At the ML-r2SCAN+rVV10 level, a NbN(100) contact to ML BiOI shows a W_ad (unrelaxed) of 0.7 J m⁻².
At the ML-r2SCAN+rVV10 level, a Ti3C2Cl2 contact to ML GaTe shows a W_ad (unrelaxed) of 0.2 J m⁻².
According to ML-r2SCAN+rVV10, a Zn(0001) contact to ML SnS has a W_ad (unrelaxed) of 0.5 J m⁻².
According to ML-r2SCAN+rVV10, a Td-MoTe2 contact to ML MoSi2N4 has a W_ad (unrelaxed) of 0.3 J m⁻².
According to ML-r2SCAN+rVV10, a Cu(111) contact to ML WSe2 has a W_ad (unrelaxed) of 0.8 J m⁻².
At the ML-r2SCAN+rVV10 level, a Bi(01-12) contact to ML Bi2Te3 shows a W_ad (unrelaxed) of 0.3 J m⁻².
According to ML-r2SCAN+rVV10, a Pd(111) contact to ML ZrS2 has a W_ad (unrelaxed) of 1.6 J m⁻².
At the ML-r2SCAN+rVV10 level, monolayer MoSe2 on Ag(111) shows a W_ad (unrelaxed) of 0.7 J m⁻².
At the ML-r2SCAN+rVV10 level, monolayer SnSe2 on Rh(111) shows a W_ad (unrelaxed) of 3.3 J m⁻².
According to ML-r2SCAN+rVV10, a Ru(11-20) contact to ML arsenene has a W_ad (unrelaxed) of 4.7 J m⁻².
At the ML-r2SCAN+rVV10 level, an As(01-12) contact to ML MoS2 shows a W_ad (unrelaxed) of 0.4 J m⁻².
At the ML-r2SCAN+rVV10 level, a HfTe2 contact to ML WSe2 shows a W_ad (unrelaxed) of 0.3 J m⁻².
At the ML-r2SCAN+rVV10 level, a HfSiS contact to ML ZrS2 shows a W_ad (unrelaxed) of 0.3 J m⁻².
According to ML-r2SCAN+rVV10, an Au(100) contact to ML α-In2Se3 (octahedral In down) has a W_ad (unrelaxed) of 0.8 J m⁻².
According to ML-r2SCAN+rVV10, a HfTe2 contact to ML BiOI has a W_ad (unrelaxed) of 0.2 J m⁻².
According to ML-r2SCAN+rVV10, a graphite contact to ML PtTe2 has a W_ad (unrelaxed) of 0.3 J m⁻².
At the ML-r2SCAN+rVV10 level, an Au(100) contact to ML HfSe2 shows a W_ad (unrelaxed) of 0.7 J m⁻².
According to ML-r2SCAN+rVV10, a NiAl(110) contact to ML WSi2N4 has a W_ad (unrelaxed) of 0.3 J m⁻².
At the ML-r2SCAN+rVV10 level, a CoSi2(111) contact to ML MoSi2N4 shows a W_ad (unrelaxed) of 0.3 J m⁻².
At the ML-r2SCAN+rVV10 level, a Pt(110) contact to ML PbI2 shows a W_ad (unrelaxed) of 1.4 J m⁻².
According to ML-r2SCAN+rVV10, monolayer PdSe2 on Sb(01-12) has a W_ad (unrelaxed) of 0.4 J m⁻².
According to ML-r2SCAN+rVV10, a Co(10-10) contact to ML GeS has a W_ad (unrelaxed) of 2.9 J m⁻².
At the ML-r2SCAN+rVV10 level, a Ti(0001) contact to ML PtSe2 shows a W_ad (unrelaxed) of 3.9 J m⁻².
According to ML-r2SCAN+rVV10, a ZrSiS contact to ML ZrNCl has a W_ad (unrelaxed) of 0.2 J m⁻².